Wherever a method is named below, the value is a machine-learned estimate of what it would give, not a calculation or measurement. Some random noise has been added.

ML-r²SCAN puts the segregation energy per dopant atom for substitutional selenium located at the Si (111)/W (bcc) boundary (remark: an idealized interface) at -2.0 eV.
The ML-r²SCAN data give the segregation energy per atom (most stable interface position minus a position inside the semiconductor) for one sodium atom in an interstitial position in the interfacial region of AuCu/SiGe (110) (remark: an idealized interface) as -1.1 eV.
This section concerns gold at an interstitial site in the interfacial region of WSi2/Ge (110) (remark: an idealized interface), whose segregation energy (final minus initial energy as the dopant leaves the semiconductor interior for the best interface site) in ML-r²SCAN is about -2.0 eV.
Modelling an interstitial gold atom where Ni3Ge meets Si (110) (remark: an idealized interface) with ML-r²SCAN, one finds that the segregation energy (best interface site versus semiconductor bulk, negative values favour pile-up) is -2.5 eV.
With exchange and correlation described by ML-r²SCAN, the interfacial dopant segregation energy for interstitial copper sitting between the ZrGe2 (C49) film and the Si (001) surface (remark: an idealized interface) is about -1.12 eV.
Here the energy of segregation (dopant at the optimal interface site minus dopant in the semiconductor) for substitutional boron at the interface that Ge (001) forms with Ni3Ge (Cu3Au type) (remark: an idealized interface) is given by ML-r²SCAN as -1.1 eV.
The bulk-to-interface transfer energy (dopant energy at the best interface site minus that in the semiconductor) that ML-r²SCAN assigns to substitutional indium at the Si (001) face beneath a layer of Ti2Pd3 (remark: an idealized interface) is about -1.31 eV.
We report the ML-r²SCAN interfacial dopant segregation energy for an interstitial sodium atom at the interface between RhGe (MnP type) and Si (001) (remark: an idealized interface) as -2.39 eV.
Based on ML-r²SCAN, the interface segregation energy for gold at an interstitial site at an interface site in the amorphous Al2Hf2O7/Si (001) stack (remark: an idealized interface; a learned potential made the glass) is estimated at -1.2 eV.
ML-r²SCAN | substitutional aluminum on the Si site at the boundary between Si (111) and a film of PdTe (remark: an idealized interface) | interfacial segregation energy (energy at the preferred interface site, taking the semiconductor interior as zero) | -1.7 eV
In this work, the interfacial segregation energy (energy at the preferred interface site, taking the semiconductor interior as zero) for the Pt_i defect at the interface that SiGe (110) forms with ScGa (remark: an idealized interface) at the ML-r²SCAN level is about -2.72 eV.
Going by ML-r²SCAN, the bulk-to-interface segregation energy for the Mg_Si substitutional defect at the interface between NiGe (MnP type) and Si (001) (remark: an idealized interface) should be about -3.26 eV.
Based on ML-r²SCAN, the segregation energy (minimum dopant energy over interface sites minus its energy within the semiconductor) for the antimony-on-Si substitution at the interface of amorphous HfO2 on Si (001) (remark: an idealized interface; a learned potential made the glass) is estimated at about 0.0 eV.
The predicted segregation energy (final minus initial energy as the dopant leaves the semiconductor interior for the best interface site) for molybdenum at an interstitial site at the interface that Si (001) forms with amorphous Ga2O3 (remark: an idealized interface; a learned potential made the glass), using ML-r²SCAN, is 0.09 eV.
